Predictions of a model fitted to DFT for possibly hypothetical materials (not calculations).

We ran ML-r2SCAN on tetragonal Cu3GeLa4 in #123 and found that its volume scaling exponent of the magnetic moment is 1.84.
We ran ML-r2SCAN on CeAl3 in I4/m and found that its volume scaling exponent of the magnetic moment is 1.55.
We ran ML-r2SCAN+rVV10 on tetragonal FeNiS2 in #115 and found that its volume scaling exponent of the magnetic moment is 0.46.
When monoclinic Ge5Mn4S24Sn15 in #12 is calculated with ML-r2SCAN+rVV10, the volume scaling exponent of the magnetic moment is 0.08.
We ran ML-r2SCAN+U+rVV10 on triclinic C2Mn3O18Se4Sn6 in #2 and found that its volume scaling exponent of the magnetic moment is -0.03.
When trigonal CGdO2Rh2 in #164 is calculated with ML-r2SCAN, the volume scaling exponent of the magnetic moment is 0.02.
When VPd9In2 in P4/mmm is calculated with ML-r2SCAN, the volume scaling exponent of the magnetic moment is 2.64.
We ran ML-r2SCAN on HfTa3Mn8 in Cm and found that its volume scaling exponent of the magnetic moment is 1.97.